Machine-learning estimates for materials that may not exist (not calculations).

| Formula | Functional | Remark | Threshold shift [V] |
|---|---|---|---|
| amorphous SiO2/HfO2 with an oxide layer of 50% B and 50% Sc, at 10.9×10¹⁴ cations/cm² | ML-r²SCAN | a learned potential made the glass; this method failed a lab check; the HfO2 is largely crystalline | -0.173 |
| amorphous SiO2/HfO2 stack with an oxide layer whose cations are 75% lutetium and 25% europium | ML-r²SCAN | a learned potential made the glass; this method failed a lab check; the HfO2 is largely crystalline | -0.302 |
| amorphous SiO2/HfO2 stack with an oxide layer whose cations are 50% carbon and 50% magnesium | ML-r²SCAN | a learned potential made the glass; this method failed a lab check; the HfO2 is largely crystalline | -0.433 |
| amorphous SiO2/HfO2 stack with an oxide layer whose cations are 50% dysprosium and 50% ytterbium | ML-r²SCAN | a learned potential made the glass; this method failed a lab check; the HfO2 is largely crystalline | -0.339 |
| amorphous SiO2/HfO2 stack with an oxide layer whose cations are 75% tin and 25% europium | ML-r²SCAN | a learned potential made the glass; this method failed a lab check; the HfO2 is largely crystalline | -0.118 |
| amorphous SiO2/HfO2 stack with an oxide layer whose cations are 75% calcium and 25% gallium | ML-r²SCAN | a learned potential made the glass; this method failed a lab check; the HfO2 is largely crystalline | -0.661 |
| amorphous SiO2/HfO2 stack with an oxide layer whose cations are 75% cerium and 25% calcium | ML-r²SCAN | a learned potential made the glass; this method failed a lab check; the HfO2 is largely crystalline | -0.546 |
| amorphous SiO2/HfO2 with an oxide layer of Gd, at 3.6×10¹⁴ cations/cm² | ML-r²SCAN | a learned potential made the glass; this method failed a lab check; the HfO2 is largely crystalline | -0.446 |
| amorphous SiO2/HfO2 stack with an oxide layer whose cations are 75% sodium and 25% indium | ML-r²SCAN | a learned potential made the glass; this method failed a lab check; the HfO2 is largely crystalline | -1.331 |
| amorphous SiO2/HfO2 stack with an oxide layer whose cations are 75% cesium and 25% tungsten | ML-r²SCAN | a learned potential made the glass; this method failed a lab check; the HfO2 is largely crystalline | -1.724 |
| amorphous SiO2/HfO2 with an oxide layer of 50% In and 50% Th | ML-r²SCAN | a learned potential made the glass; this method failed a lab check; the HfO2 is largely crystalline | -0.214 |
| amorphous SiO2/HfO2 with an oxide layer of 75% Nd and 25% Mg | ML-r²SCAN | a learned potential made the glass; this method failed a lab check; the HfO2 is largely crystalline | -0.543 |
| a-SiO2/holmium oxide/a-HfO2 heterostructure with an interlayer cation sheet density of 10.9×10¹⁴ cm⁻² | ML-r²SCAN | a learned potential made the glass; this method failed a lab check; the HfO2 is largely crystalline | -0.340 |
| amorphous SiO2/HfO2 with an oxide layer of 50% C and 50% W | ML-r²SCAN | a learned potential made the glass; this method failed a lab check; the HfO2 is largely crystalline | -0.342 |
| a-SiO2/thulium oxide/a-HfO2 heterostructure with an interlayer cation sheet density of 10.9×10¹⁴ cm⁻² | ML-r²SCAN | a learned potential made the glass; this method failed a lab check; the HfO2 is largely crystalline | -0.244 |
| amorphous SiO2/HfO2 stack with an oxide layer whose cations are 50% niobium and 50% cerium | ML-r²SCAN | a learned potential made the glass; this method failed a lab check; the HfO2 is largely crystalline | -0.432 |
| a-SiO2/a-HfO2 (oxide layer: 50% Gd + 50% Rb, 3.6×10¹⁴ cations/cm²) | ML-r²SCAN | a learned potential made the glass; this method failed a lab check; the HfO2 is largely crystalline | -1.228 |
| amorphous SiO2/HfO2 stack with an oxide layer whose cations are 50% europium and 50% yttrium | ML-r²SCAN | a learned potential made the glass; this method failed a lab check; the HfO2 is largely crystalline | -0.417 |
| amorphous SiO2/HfO2 with an oxide layer of 75% Ac and 25% Mo | ML-r²SCAN | a learned potential made the glass; this method failed a lab check; the HfO2 is largely crystalline | -0.528 |
| amorphous SiO2/HfO2 stack with an oxide layer whose cations are 50% lanthanum and 50% europium | ML-r²SCAN | a learned potential made the glass; this method failed a lab check; the HfO2 is largely crystalline | -0.540 |
| amorphous SiO2/HfO2 stack with an oxide layer whose cations are 75% titanium and 25% gadolinium | ML-r²SCAN | a learned potential made the glass; this method failed a lab check; the HfO2 is largely crystalline | -0.142 |
| amorphous SiO2/HfO2 stack with an oxide layer whose cations are 50% gallium and 50% tin | ML-r²SCAN | a learned potential made the glass; this method failed a lab check; the HfO2 is largely crystalline | 0.045 |
| amorphous SiO2/HfO2 stack with an oxide layer whose cations are 50% niobium and 50% lutetium | ML-r²SCAN | a learned potential made the glass; this method failed a lab check; the HfO2 is largely crystalline | -0.064 |
| amorphous SiO2/HfO2 stack with an oxide layer whose cations are 75% ytterbium and 25% titanium | ML-r²SCAN | a learned potential made the glass; this method failed a lab check; the HfO2 is largely crystalline | -0.153 |
| amorphous SiO2/HfO2 with an oxide layer of 50% Ce and 50% Li | ML-r²SCAN | a learned potential made the glass; this method failed a lab check; the HfO2 is largely crystalline | -0.726 |
| amorphous SiO2/HfO2 stack with an oxide layer whose cations are 75% niobium and 25% titanium | ML-r²SCAN | a learned potential made the glass; this method failed a lab check; the HfO2 is largely crystalline | -0.199 |
| amorphous SiO2/HfO2 with an oxide layer of 75% Mo and 25% Dy | ML-r²SCAN | a learned potential made the glass; this method failed a lab check; the HfO2 is largely crystalline | -0.240 |
| amorphous SiO2/HfO2 stack with an oxide layer whose cations are 75% samarium and 25% phosphorus | ML-r²SCAN | a learned potential made the glass; this method failed a lab check; the HfO2 is largely crystalline | -0.427 |
| amorphous SiO2/HfO2 with an oxide layer of 75% Tb and 25% Ca | ML-r²SCAN | a learned potential made the glass; this method failed a lab check; the HfO2 is largely crystalline | -0.559 |
| a-SiO2/a-HfO2 (oxide layer: 50% Ra + 50% La, 3.6×10¹⁴ cations/cm²) | ML-r²SCAN | a learned potential made the glass; this method failed a lab check; the HfO2 is largely crystalline | -0.915 |
| amorphous SiO2/HfO2 stack with an oxide layer whose cations are 75% protactinium and 25% magnesium | ML-r²SCAN | a learned potential made the glass; this method failed a lab check; the HfO2 is largely crystalline | -0.195 |
| amorphous SiO2/HfO2 stack with an oxide layer whose cations are 75% terbium and 25% yttrium | ML-r²SCAN | a learned potential made the glass; this method failed a lab check; the HfO2 is largely crystalline | -0.409 |